Estimates for ideal, clean interfaces

{"formula": "tetragonal TiGa3(112) on a rock-salt KF(100) substrate", "xc": "surrogate r2SCAN+rVV10", "remark": "this method failed a lab check: work of separation", "work of separation per unit area [J/m2]": 0.58}
{"formula": "cubic TiPtSn(110) on a cubic CeO2(110) substrate", "xc": "surrogate r2SCAN+rVV10", "work of separation per unit area [J/m2]": 1.87}
{"formula": "Pm-3m ScRh3(100) on P-3m1 CaCd2As2(0001)", "xc": "surrogate r2SCAN+rVV10", "remark": "this method failed a lab check: work of separation", "work of separation per unit area [J/m2]": 2.47}
{"formula": "cubic LaNi2(111) on a cubic TmAu(100) substrate", "xc": "surrogate r2SCAN+rVV10", "work of separation per unit area [J/m2]": 2.67}
{"formula": "Pm-3m Ti3AlC(110) on F-43m ZnSe(100)", "xc": "surrogate r2SCAN+rVV10", "remark": "this method failed a lab check: work of separation", "work of separation per unit area [J/m2]": 2.68}
{"formula": "hexagonal SrPd5(0001) on a B2 HoMg(110) substrate", "xc": "surrogate r2SCAN+rVV10", "work of separation per unit area [J/m2]": 4.06}
{"formula": "cubic V3Sn(111) on a cubic BAs(111)A substrate", "xc": "surrogate r2SCAN+rVV10", "remark": "this method failed a lab check: work of separation", "work of separation per unit area [J/m2]": 3.73}
{"formula": "cubic TaC(100) on a cubic Xe(111) substrate", "xc": "surrogate r2SCAN+rVV10", "remark": "this method failed a lab check: work of separation", "work of separation per unit area [J/m2]": 0.32}
{"formula": "orthorhombic Fe3C(010) on a hexagonal Ti2InN(0001) substrate", "xc": "surrogate r2SCAN+rVV10", "work of separation per unit area [J/m2]": 4.66}
{"formula": "bcc Li(110) on an orthorhombic Cr3C2(100) substrate", "xc": "surrogate r2SCAN+rVV10", "work of separation per unit area [J/m2]": 2.42}
{"formula": "P63/mmc Pt2B(10-10) on P42/mnm TaO2(110)", "xc": "surrogate r2SCAN+rVV10", "work of separation per unit area [J/m2]": 2.07}
{"formula": "TiSi2(010) (Cmcm) on an α-Ta(110) substrate", "xc": "surrogate r2SCAN+rVV10", "work of separation per unit area [J/m2]": 4.82}
{"formula": "AuCu3-type TmIn3(100) on an orthorhombic BaSi2O5(100) substrate", "xc": "surrogate r2SCAN+rVV10", "remark": "this method failed a lab check: work of separation", "work of separation per unit area [J/m2]": 0.71}
{"formula": "cubic TaC(100) on a bcc Cs(100) substrate", "xc": "surrogate r2SCAN+rVV10", "work of separation per unit area [J/m2]": 0.63}
{"formula": "CsCl-type HoHg(100) on a cubic AcH2(111) substrate", "xc": "surrogate r2SCAN+rVV10", "work of separation per unit area [J/m2]": 1.77}
{"formula": "orthorhombic PdGe(011) on a hexagonal MoC(11-20) substrate", "xc": "surrogate r2SCAN+rVV10", "work of separation per unit area [J/m2]": 2.63}
{"formula": "monoclinic TaAs2(20-1) on a cubic Na2S(111) substrate", "xc": "surrogate r2SCAN+rVV10", "remark": "this method failed a lab check: work of separation", "work of separation per unit area [J/m2]": 0.41}
{"formula": "orthorhombic Pd3Te2(110) on a rhombohedral Bi(01-12) substrate", "xc": "surrogate r2SCAN+rVV10", "work of separation per unit area [J/m2]": 1.23}
{"formula": "cubic Rb2PtCl6(111) on an orthorhombic SrGa2Te4(010) substrate", "xc": "surrogate r2SCAN+rVV10", "work of separation per unit area [J/m2]": 0.43}
{"formula": "cubic YIr2(111) on an orthorhombic AlGaN2(010) [wurtzite (10-10)] substrate", "xc": "surrogate r2SCAN+rVV10", "remark": "this method failed a lab check: work of separation", "work of separation per unit area [J/m2]": 2.51}
{"formula": "Si3N4(0001) (β-silicon nitride type) covered by Pd(111)", "xc": "surrogate r2SCAN+rVV10", "remark": "this method failed its lab check", "interface separation energy [J/m2]": 2.28}
{"formula": "hcp Er(0001) on a monoclinic Ga4GeO8(001) substrate", "xc": "surrogate r2SCAN+rVV10", "remark": "this method failed a lab check: work of separation", "work of separation per unit area [J/m2]": 3.81}
{"formula": "Ce(001) on Ni2B(101) (CuAl2 structure)", "xc": "surrogate r2SCAN+rVV10", "remark": "this method has passed no lab check, and failed one on pairs that react", "interface separation energy [J/m2]": 3.9}
{"formula": "hexagonal NbSe2(0001) on a tetragonal SrAu2O4(100) substrate", "xc": "surrogate r2SCAN+rVV10", "remark": "this method failed a lab check: work of separation", "work of separation per unit area [J/m2]": 0.69}